Estimates, from a fitted model

Columns: ML-estimated conductivity effective mass of electrons [m₀]; ML-estimated thermal conductivity κ [W/(cm K)]; ML-estimated melting temperature T_m [kelvins]; ML-estimated band gap [eV]
Cd1.45In1.056Sc0.044Sn0.45O4 = 0.202 0.0382 1691 2.93
AsCdCs = 0.104 0.0145 1077 0.54
Bi3F10KSb2Se3 = 0.65 0.0062 811 2.38
LuO12RbSe2Si2 = 0.65 0.0244 1243 5.14
Cd1.1155Mn0.0345In1.7Sn0.15O4 [Fd-3m] = 0.230 0.057 1811 2.97
BrHoO = 0.73 0.0344 1703 5.61
Zn0.96Cd0.04Se = 0.141 0.079 1674 2.60
CdSnAs1.96Ge0.04 = 0.0210 0.053 934 0.26